Predictions of a model fitted to DFT for known or invented materials (not simulated directly):

crystal; space group; theory; estimated E_gap [eV]
GeRuSiY; P2_1/m; ML-r²SCAN; 0.00